Cr3NbO6 [P2/c, No. 13] | ML-r²SCAN+U | density: 5.3 g/cm³
Cd3Ga2S6 [R3] | ML-r²SCAN | largest clamped film e31f: 0.30 C/m²
Ti2V3Re4 [P-3m1] | ML-r²SCAN | permittivity at 633 nm (ε2): 34
Cu2VO3(NO4) [Cm] | ML-r²SCAN+U and HSE06 | largest shear d: 17 pC/N
InAlF6 [Fm-3m] | ML-r²SCAN | elastic constant (C44): 35 GPa
PrMn4SiNiBi [R3m] | ML-r²SCAN | lowest plasma frequency: 1.2 eV
V2W2Re [I4/mmm, No. 139] | ML-r²SCAN | size of the spin polarisation at Fermi level: 2 %
Ba2TbPd3Sb4 [P-4m2, No. 115] | ML-r²SCAN | Poisson ratio: 0.33